None of the values below was calculated or measured; each is a machine-learned estimate of what the named method would yield. Some random noise has been added.

We report the ML-predicted r2SCAN dopant segregation energy for the Mg-on-Ge substitution sitting between the GdSi2 film and the Ge(001) surface (remark: an idealized interface) as -1.5 eV.
Question: For the Ir(111)/GaN(10-10) (wurtzite structure) boundary decorated with Mn at a coverage of 0.56 ML (remark: this method failed its lab check), what is the work of separation in ML-predicted r2SCAN+rVV10? Answer: about 3.2 J/m2.
Entry for the Sc3RuC4/Si(110) interface with an extra W atom between lattice sites (remark: an idealized interface): ML-predicted r2SCAN best-site segregation energy = -1.5 eV.
We consider a layer of Au(111) on a substrate of ReO3(110) (rhenium trioxide structure) with Mn impurities at 1.0e15 cm⁻² sandwiched between them (remark: this method has passed no lab check, and failed one on pairs that react), for which the ML-predicted r2SCAN+rVV10 film-substrate work of separation (including relaxation, with the impurity remaining on the surface where it is more stable) is about 2.3 J/m2.
Based on ML-predicted r2SCAN+rVV10, the film-substrate work of separation (including relaxation, with the impurity remaining on the surface where it is more stable) for the In(101)/V-ended VB2(0001) (aluminium diboride structure) interface after the addition of 5.8 atoms of H per square nanometre (remark: this method has passed no lab check, and failed one on pairs that react) is estimated at about 2.1 J/m².
The ML-predicted r2SCAN bulk-to-interface segregation energy for the Ni4B3/Si(001) heterointerface hosting a single Na interstitial (remark: an idealized interface) is about -2.0 eV.
The relaxed work of separation obtained with ML-predicted r2SCAN+rVV10 for an overlayer of Cr(110) on Si2N2O(110) (sinoite structure) with 0.29 ML of C at the buried interface (remark: this method failed its lab check) is 1.98 J/m².
In the case of substitutional Cd on the C site and a vacancy on the C sublattice on neighbouring sites in diamond (remark: all defects neutral), the pairwise binding energy from ML-predicted HSE06 is 8.9 eV.
As for a defect pair in SiGe (F-43m) with the O_i defect next to one Nb atom in an interstitial position, the neutral-pair binding energy (positive when the pair is more stable than its separate neutral parts) with ML-predicted HSE06 comes out at 0.70 eV.
The entry for a dopant-vacancy complex of composition AsZnV in Si (Fd-3m) (remark: all defects neutral) records the ML-predicted HSE06 total vacancy-dopant binding energy as 3.8 eV.
For a monovacancy with one Sn and one S substituted in its first shell in germanium (remark: all defects neutral), the total binding energy at the ML-predicted HSE06 level of theory is 2.94 eV.
For In substituting for Ti next to a vacancy left by a missing Ti atom in anatase TiO2 (remark: all defects neutral), ML-predicted HSE06 gives the pairwise binding energy as about -1.4 eV.
Q: What is the ML-predicted HSE06 pair binding energy (neutral charge states, negative if unbound) for the Fe_i defect adjacent to the W-on-Si substitution in Si? A: 2.1 eV.
